Values estimated by a neural network for known or invented materials (not first-principles results)

[ML-r²SCAN+rVV10] amorphous Bi53Zr47 oxynitride with 15% N (remark: a learned potential made the glass): Young's modulus (Y) = 80 GPa
[ML-r²SCAN+rVV10] amorphous Si69Al12Mg11Y8 oxynitride with 20% N (remark: a learned potential made the glass): Young's modulus (Y) = 111 GPa
[ML-r²SCAN+rVV10] glassy Si₃₅C₁₈N₂₀H₂₇ (at.%, 2.728 g/cm3) (remark: a learned potential made the glass): Young's modulus (Y) = 224 GPa
[ML-r²SCAN+rVV10] amorphous Al79La14Ti7 oxide (remark: a learned potential made the glass): Young's modulus (Y) = 132 GPa
[ML-r²SCAN+rVV10] glassy Y₀.₇₃Hf₀.₂₇O₀.₇₈₄N₀.₅₆₈ (remark: a learned potential made the glass): Young's modulus (Y) = 116 GPa
[ML-r²SCAN+rVV10] amorphous Si68Bi17As15 oxide (remark: a learned potential made the glass): Young's modulus (Y) = 54 GPa
[ML-r²SCAN+rVV10] amorphous Al29As18Se53 (remark: a learned potential made the glass): Young's modulus (Y) = 32.3 GPa
[ML-r²SCAN+rVV10] glassy Ti₂₉Ge₁₀Sb₁₀Te₅₁ (remark: a learned potential made the glass): Young's modulus (Y) = 36.0 GPa